Machine-learning estimates, not calculations

formula; method; ideal work of separation [J m-2]
tetragonal YSi₂ (001) on a TiTc (100) substrate; ML-predicted r2SCAN+rVV10; 4.68